Formula, Symmetry, System, Functional, Remark, Result
KCrP₂O₅S₂(110) surface, C2, -, ML-r2SCAN meta-GGA, -, ionization potential 5.91 eV
CaZn₂Sb₂, P3̄m1, Sn_{Sb}, ML-HSE06 hybrid DFT, further charges may be stable, transition level above valence band (0/-1) 0.00 eV
amorphous Al₂O₃–Os₃Nb interface, -, -, ML-r2SCAN meta-GGA, a learned potential made the glass, unrelaxed work of separation 2.32 J/m²
Nd₃NiAlSe₇, P6₃, -, ML-r2SCAN meta-GGA, -, mean electron mass 5.7 electron masses
Cs₄Na₂Li₂La₂Ga₂Se₅S₃(111̄) surface, C2, -, ML-r2SCAN meta-GGA, -, surface energy 0.32 J/m²
amorphous Si₀.₇₇Nb₀.₂₃O₂.₁₁₅, -, -, ML-r2SCAN with HSE06's shift, a learned potential made the glass; this method failed a lab check, estimated Tauc gap 4.96 eV
amorphous Bi₁₈Se₅₇Te₂₅, -, -, ML-r2SCAN+rVV10, a learned potential made the glass, density 5.51 g/cm³
"amorphous Bi₂O₃-Y₂O₃-HfO₂ (29.1 mol% Bi₂O₃ and 28.3 mol% Y₂O₃, balance HfO₂)", -, -, ML-r2SCAN+rVV10, a learned potential made the glass, Young's modulus 84 GPa
Li₃IrPt₄, P3m1, -, ML-r2SCAN+rVV10, -, plasma frequency 6.20 eV
bilayer Sr2Pt(OH)6, -, -, ML-r2SCAN+rVV10, this method failed a lab check, work of separation 0.653 J/m²
CaCd₂NiS₄, I4̄, -, "an ML model of a calculation of effective masses (r2SCAN on HSE06's structure, without spin-orbit coupling)", -, mean hole mass 2.77 mₑ
La₁₆TaCN₂, Fm3̄m, -, ML-r2SCAN meta-GGA, -, estimated band gap 0.00 eV